Machine-learning estimates, not calculations

SiTe2(0001)/Y4C5(110) by ML-predicted r²SCAN+rVV10 => separation work 1.57 J m-2
SrHg(111)/GaS(0001) by ML-predicted r²SCAN+rVV10 (remark: this method failed a lab check: work of separation) => separation work 0.72 J m-2
AlN(10-10)/Li2ZrF6(10-10) by ML-predicted r²SCAN+rVV10 => separation work 1.43 J m-2
Nb3Se4(10-10)/Mg2V2O7(001) by ML-predicted r²SCAN+rVV10 (remark: this method failed a lab check: work of separation) => separation work 1.12 J m-2
B-terminated AlB2(0001) (aluminium diboride type)/Pb(001) interface by ML-predicted r²SCAN+rVV10 (remark: this method has passed no lab check, and failed one on pairs that react) => ideal work of separation (W_sep) 1.25 J m-2
Pd7Se2(10-1)/Sr2TiO4(001) by ML-predicted r²SCAN+rVV10 (remark: this method failed a lab check: work of separation) => separation work 1.12 J m-2
BaSnO3(100)/Ba3V2O8(0001) by ML-predicted r²SCAN+rVV10 => separation work 0.83 J m-2
Cu(111)/CuMnAs(001) by ML-predicted r²SCAN+rVV10 => separation work 3.21 J m-2
BaMgF4(010)/PrScO3(001) by ML-predicted r²SCAN+rVV10 => separation work 1.02 J m-2
Pnma CoB(001) on I4/mmm VNi3(001) by ML-predicted r²SCAN+rVV10 => separation work 5.15 J m-2
Nb3Au(111)/Al(111) by ML-predicted r²SCAN+rVV10 => separation work 3.39 J m-2
Cr(110)/Au(100) by ML-predicted r²SCAN+rVV10 => separation work 3.88 J m-2
PdGa(100)/cubic La(110) by ML-predicted r²SCAN+rVV10 => separation work 2.63 J m-2
Fm-3m Rh(100) on R-3m CdCN2(01-12) by ML-predicted r²SCAN+rVV10 (remark: this method failed a lab check: work of separation) => separation work 1.64 J m-2
PdCoO2(0001)/ZnSnAs2(110) by ML-predicted r²SCAN+rVV10 (remark: this method failed a lab check: work of separation) => separation work 3.08 J m-2
YB2(10-10)/CsCl(110) by ML-predicted r²SCAN+rVV10 (remark: this method failed a lab check: work of separation) => separation work 0.73 J m-2
Be(0001)/Ti2InN(0001) by ML-predicted r²SCAN+rVV10 => separation work 4.46 J m-2
α-W(111)/Co2FeSi(111) by ML-predicted r²SCAN+rVV10 => separation work 6.4 J m-2
TiSi(001)/MgAg(100) by ML-predicted r²SCAN+rVV10 => separation work 2.14 J m-2
YPt3(111)/BAs(111)A by ML-predicted r²SCAN+rVV10 (remark: this method failed a lab check: work of separation) => separation work 2.91 J m-2
Hf3Al3C5(0001)/Sr4As2O(001) by ML-predicted r²SCAN+rVV10 (remark: this method failed a lab check: work of separation) => separation work 1.04 J m-2
Th3P4(110)/CrSi2(10-10) by ML-predicted r²SCAN+rVV10 => separation work 3.12 J m-2
Ni(110)/Nb3Pt(111) by ML-predicted r²SCAN+rVV10 => separation work 4.53 J m-2
Pd7Se4(110)/In(001) by ML-predicted r²SCAN+rVV10 => separation work 1.96 J m-2
Fd-3m HfMo2(100) on I4/mmm Cs2HgO2(001) by ML-predicted r²SCAN+rVV10 (remark: this method failed a lab check: work of separation) => separation work 1.41 J m-2
Ni2In3(10-10)/MgPd(111) by ML-predicted r²SCAN+rVV10 => separation work 2.66 J m-2
α-W(100)/TbAs(100) by ML-predicted r²SCAN+rVV10 => separation work 2.77 J m-2
rhombohedral Ga2O3(10-11)/BeSiN2(010) by ML-predicted r²SCAN+rVV10 => separation work 2.34 J m-2
LiCl(110) (rock salt type)/Ti(0001) interface by ML-predicted r²SCAN+rVV10 (remark: this method failed a lab check: a work of adhesion's change between two substrates) => ideal work of separation (W_sep) 0.95 J m-2
Pnma PdGe(111) on R-3m RbDyO2(10-11) by ML-predicted r²SCAN+rVV10 (remark: this method failed a lab check: work of separation) => separation work 1.27 J m-2
PtSn(10-11)/NiB(111) by ML-predicted r²SCAN+rVV10 => separation work 2.37 J m-2
P63/mmc AlTi4N3(0001) on R-3m Sb2Te2Se(0001) by ML-predicted r²SCAN+rVV10 (remark: this method failed a lab check: work of separation) => separation work 2.4 J m-2